(001) tetragonal strontium copper gallium selenide SrCu2GaSe4 surface (space group I-42m) by ML-DFT (r2SCAN) → specific surface energy 0.38 J/m²
tetragonal uranium molybdenum nitride UMoN (space group P4/nmm) by ML-DFT (r2SCAN) → room-temperature resistivity 26.1 uOhm cm
amorphous Ge0.26P0.24Se0.5 by ML-r2SCAN+rVV10 (remark: a learned potential made the glass) → formation energy -0.08 eV/atom
cubic FeAu3 intermetallic (space group Pm-3m), (110) surface plane by ML-DFT (r2SCAN) → workfunction 4.83 eV
Rh2P deposited on Si(001), with interfacial Te by ML-r2SCAN with HSE06 band edges (remark: this method failed a lab check) → n-type Schottky barrier height 0.36 eV
amorphous Hf0.8Ba0.2O1.8/InGaP2 interface by ML-r2SCAN with hybrid band edges (remark: a learned potential made the glass; this method failed a lab check) → conduction band offset (insulator minus the semiconductor) 2.03 eV
PtSe2 monolayer supported on ZrC(100) by ML-r2SCAN+rVV10 with HSE06 band edges (remark: this method failed a lab check) → n-type Schottky barrier height 0.49 eV
(012) monoclinic Y2Ge2O7 surface (space group P2_1/m) by ML-DFT (r2SCAN) → specific surface energy 1.11 J/m²